Task: estimate the ML model of a dielectric-dependent hybrid with spin–orbit coupling result for the BaTiO3/LaAl0.5Sc0.5O3 heterojunction, coherently strained to (001)-oriented NaTa0.25Nb0.75O3 (remark: this method failed a lab check).
Answer: conduction band lineup (LaAl0.5Sc0.5O3 measured from BaTiO3) 2.9 eV

Q: What does ML-r2SCAN+rVV10 with HSE06 band edges give for rhombohedral MoS2(0001) with a hexagonal HfB2(10-11) overlayer (remark: this method failed a lab check)?
A: The n-type SBH is 0.5 eV.